Machine-learning estimates for real and hypothetical materials (not first-principles results):

We ran ML-hybrid DFT (HSE06) on melt-quenched amorphous As–Sb–S (30 at.% As, 25 at.% Sb and 45 at.% S) (remark: a learned potential made the glass) and found that its estimated bandgap without tail states is 2.07 eV. We ran ML-hybrid DFT (HSE06) on melt-quenched amorphous Al0.47Si0.45Y0.08Ox (remark: a learned potential made the glass) and found that its estimated E_g (with band tails) is 5.66 eV. When melt-quenched amorphous Ge–Sb–Se (25 at.% Ge, 22 at.% Sb and 53 at.% Se) is calculated with ML-hybrid DFT (HSE06) (remark: a learned potential made the glass), the estimated bandgap without tail states is 1.77 eV. We ran ML-DFT (r2SCAN) on melt-quenched amorphous MgSiScOx (Mg:Si:Sc = 81:15:4) (remark: a learned potential made the glass) and found that its estimated E_g (with band tails) is 3.69 eV.